Surrogate-model predictions

ML-estimated hybrid DFT (HSE06) gives N on O's site next to interstitial K in monoclinic HfO2 [P21/c] (remark: shallow levels aren't counted) an ε(5+/3+) − E_v of 1.19 eV.